Source of all values: a machine-learned model estimating the named method's output, not calculations or measurements. Some random noise has been added.

At the ML-predicted HSE06 level, the binding energy (positive if they attract) (between neutral defects) for a nearest-neighbor W_In–Ti_i pair in InP is about 1.40 eV.
At the ML-predicted HSE06 level, the binding energy of the complex (isolated defects minus complex) for neutral defects for a nearest-neighbor V$_{Al}$–Ba$_{Al}$ pair in zinc blende AlAs is 1.7 eV.
At the ML-predicted HSE06 level, the binding energy for neutral pair from neutral constituents (energy released on pairing) for a vacancy of O next to Te on O's site in wurtzite ZnO (P63mc) is about -0.1 eV.
Q: What is the ML-predicted HSE06 binding energy of the complex (positive means attraction) for neutral defects for As on O's site next to Na on Si's site in α-quartz SiO2 (P3221)? A: 8.21 eV.
ML-predicted HSE06 binding energy (positive if they attract) (between neutral defects) for a sodium–fluorine defect pair (Na_Mg–F_i) in B1 magnesium oxide: 0.5 eV.
